# A fitted model's guesses for possibly hypothetical materials

Mn3Zn (010) surface (space group Pmmn, No. 59) by ML-r²SCAN+rVV10 => work function 4.28 eV
BeSi2Sb2 (100) surface (space group I41/amd, No. 141) by ML-r²SCAN => adsorption energy of O by r2SCAN -1.60 eV
MgScZrN3 (space group P3m1), Sr on Sc's site, in the growth that favours it most by ML-r²SCAN with HSE06 band edges (remark: further charges may be stable) => formation energy with Fermi level in mid gap 2.56 eV
monolayer HfSe2 on Au(111) by ML-r²SCAN+rVV10 with HSE06 band edges (remark: this method failed a lab check) => electron barrier 0.25 eV
GeSb(AsO4)3 (01-12) surface (space group R-3, No. 148) by ML-r²SCAN => ionization potential 8.66 eV
Mn2Ge (space group P63/mmc, No. 194) by ML-r²SCAN => plasma frequency 3.08 eV
ML Bi2Te3 in contact with graphite by ML-r²SCAN+rVV10 => unrelaxed work of separation 0.26 J/m²
Hf2Ga3 on AlN(000-1) by ML-r²SCAN => interface energy 2.07 J/m²
In0.9375Ga0.0625As0.9375Sb0.0625/AlAs1−xSbx (x = 0.875) (substrate: GaSb(001)) by ML-HSE06 + spin-orbit coupling (remark: this method failed a lab check) => electron barrier from the first layer into the second 1.37 eV
NaGd2F7 (space group R-3m) by ML-r²SCAN => estimated band gap 6.13 eV
Cr2O3(01-12)/monoclinic HfZrO4(102) [ferroelectric hafnia (210)] by ML-r²SCAN+rVV10 (remark: this method failed a lab check) => work of separation 1.93 J/m²
Si0.5Sr0.38La0.12O1.56 glass by ML-r²SCAN (remark: a learned potential made the glass) => estimated gap with tail states 4.35 eV
Er4GeTe4 (space group C2/m, No. 12) by ML-r²SCAN+D4 => shear modulus 32.2 GPa
MgAl2SiN4 (space group I-42m, No. 121), Ni at the Mg position by ML-r²SCAN with HSE06 band edges (remark: further charges may be stable) => transition level above valence band (0/-1) 3.69 eV
Si0.625Ge0.3125Sn0.0625/InxAl1−xP (x = 0.3125) (substrate: Ge(110)) by ML-HSE06 + spin-orbit coupling (remark: this method failed a lab check) => hole barrier from the first layer into the second 0.98 eV
YPd2 (space group I4/mmm, No. 139), Pd/Y site exchange, charge: 0 by ML-r²SCAN => energy to exchange two nearby atoms 2.85 eV
LiPt2Bi4 (space group R-3m, No. 166) by ML-r²SCAN => shear modulus 16.8 GPa
amorphous Si2Nb2O9 on monolayer MoTe2 by ML-r²SCAN with hybrid band edges (remark: a learned potential made the glass; this method failed a lab check) => electron barrier 0.13 eV
CsScHf7O16 (space group P1), Cs and Hf on each other's sites, charge: 0 by ML-r²SCAN => energy to exchange two nearby atoms 4.38 eV
Fm-3m ScSb(100) on Fm-3m Al(111) by ML-r²SCAN+rVV10 (remark: this method failed a lab check) => work of separation 1.13 J/m²
Ag2Al2Te3Se (space group C2, No. 5), antisite Ag on the Al sublattice by ML-r²SCAN+rVV10 with HSE06 band edges (remark: further charges may be stable) => transition level above valence band (0/-1) 0.44 eV
BaCuVO3(AsO4) (space group Pnma) by ML-r²SCAN+U => shear modulus 34.3 GPa
lanthanum(III) molybdate (space group C2/c, No. 15) by ML-r²SCAN => energy of formation -2.73 eV per atom
Be5H2Se4 (121) surface (space group I-4, No. 82) by ML-r²SCAN => surface energy 0.49 J/m²